Predictions of a model fitted to DFT for real and hypothetical materials.

Ni3Au in Pm-3m, (111) surface | ML-r2SCAN meta-GGA | S adsorption energy (r2SCAN): -1.98 eV
AgSc3 in Immm, orthorhombic, (010) face | ML-RPBE | RPBE ΔE_ads(*N): -3.32 eV
As2CuY2 in P4/ncc, tetragonal, (211) face | ML-r2SCAN meta-GGA | energy of adsorption of NH3 (r²SCAN meta-GGA): -1.27 eV
Ag4AuPd7Sr2 in Cmm2, orthorhombic, (010) face | an ML model of the study of adsorption in HSE06 (starting from r2SCAN's structures) | energy of hydrogen adsorption with the Heyd–Scuseria–Ernzerhof (HSE06) functional: -0.73 eV
Cu3Fe2Ho3Pt10Si6 in Immm, orthorhombic, (112) face | ML-RPBE | RPBE ΔE_ads(*H): -0.46 eV
MnNi7 in Fm-3m, (111) surface | an ML model of the study of adsorption in HSE06+D4 (starting from r2SCAN's structures) | HSE06-D4 adsorption energy of OH: -0.53 eV
AgAl2Ni3 in P-3m1, trigonal, (01-12) face | ML-RPBE | RPBE ΔE_ads(*O): -0.34 eV
B2MoO6 in P21, monoclinic, (111) face | ML-r2SCAN meta-GGA | energy of adsorption of H2O (r²SCAN meta-GGA): -1.08 eV
CsIr3O6 in P-4, tetragonal, (102) face | ML-RPBE | RPBE ΔE_ads(*O): 0.99 eV
AuPd5Sc3 in P63/mcm, hexagonal, (10-10) face | ML-RPBE | RPBE ΔE_ads(*H): -0.38 eV
CuHf3N in Cmcm, orthorhombic, (001) face | an ML model of the study of adsorption in HSE06+D4 (starting from r2SCAN's structures) | HSE06-D4 adsorption energy of CO: -3.69 eV
Na6Y3Ir3Ru6O26 in P21/c, (11-1) surface | ML-RPBE | RPBE ΔE_ads(*N): 0.49 eV